Surrogate-model predictions

compound	symmetry	case	theory	migration enthalpy [eV]
HfZrO4	Pc	Lu migration by the interstitial mechanism, ordered ferroelectric, charge +1	surrogate r2SCAN	1.89
Si2N2O	Cmc21	F atom at an interstitial site [+1], orthorhombic	ML-r2SCAN	1.35